Machine-learning estimates, not calculations

rutile tin(IV) oxide, Y-Cr pair (Y_Sn–Cr_i) by ML-predicted hybrid DFT (HSE06) (remark: shallow levels aren't counted) -> (+1/0) donor level below the conduction band 0.09 eV